Compound & Space group & System & Functional & Remark & Result \\
\hline
MgNiPdTi & F-43m & - & ML-DFT (r2SCAN) & - & energy of formation -0.5 eV/atom \\
As2BeSn & I-42d & Pt at the Sn position (Pt_Sn) & ML-r2SCAN with HSE06 band edges & further charges may be stable & transition level above valence band (0/-1) 0.6 eV \\